Surrogate-model predictions

Crystal  Symmetry  System  Functional  Remark  Result
SiC  F-43m  interstitial In diffusion, 3C, charge +3  ML-predicted r2SCAN  -  energy barrier for diffusion (excluding formation) 3.27 eV
zinc-blende GaAs  -  Ge on Ga's site next to a vacancy of Ga  ML-estimated HSE06  shallow levels aren't counted  -1/-2 level, VBM-referenced 0.45 eV
HfO2  -  P_O-V_O pair [+1], polar orthorhombic  ML-predicted r2SCAN  -  migration energy 1.75 eV
bixbyite In2O3  Ia-3  first-neighbour pair formed by Be occupying one In site and substitutional F on the O site  ML-predicted HSE06  -  fixed-charge binding energy (q = +1) 0.5 eV
CoSi2  Fm-3m  vacancy-assisted Nb on Si sites (with V_Si), fluorite-type  ML-predicted r2SCAN  -  hopping barrier for long-range diffusion 2.14 eV
2H-WSe2  P63/mmc  W at a Se site beside Al substituting for W  ML-estimated HSE06  -  binding energy of the 0 complex 0.29 eV
ZrO2  P42/nmc  In on Zr moving with a neighbouring V_Zr [-5], tetragonal  ML-estimated r2SCAN  -  migration barrier 2.75 eV
alpha-Al2O3  -  P on the O sublattice directly beside F on the O sublattice  estimated HSE06  -  defect-pair binding energy for F_O(+1) + P_O(+5) → F_O–P_O(+6) -1.37 eV
quartz (SiO2)  P3221  Cu atom at an interstitial site beside substitutional F on the O sublattice  ML-estimated HSE06  shallow levels aren't counted  energy of the 0/-2 transition above the valence band top 7.12 eV
fluorite CaF2  -  Ga_Ca-Y_Ca pair  estimated HSE06  -  pair binding energy for a Fermi level at mid-gap -0.18 eV
HfZrO4  Pc  nearest-neighbour configuration of a single Y atom replacing Zr and Br on the O sublattice, an ordered alloy  surrogate HSE06  -  association energy for Br_O(+1) + Y_Zr(-1) → Br_O–Y_Zr(0) 0.32 eV
crystalline InGaZnO4, with Ga and Zn ordered in rows  -  nearest-neighbor pair of tin replacing a zinc atom and a Ge_In substitution  estimated HSE06  -  pair binding energy at total charge +1 -0.18 eV